| Compound | Symmetry | Functional | Bulk over shear modulus |
|---|---|---|---|
| orthorhombic Ca4Zr2SiPd5Rh2 | Pmma | ML-DFT (r2SCAN) | 2.92 |